Q: What does ML-r2SCAN+U give for Fe₂TiO₅ (C2/c, #15) (at 300 K)?
A: The percentage contribution of tunneling to thermal conductivity is 17.3.

Q: What does ML-r2SCAN meta-GGA give for Ca3P4 (Fdd2) (at 300 K)?
A: The percentage contribution of tunneling to thermal conductivity is 7.3.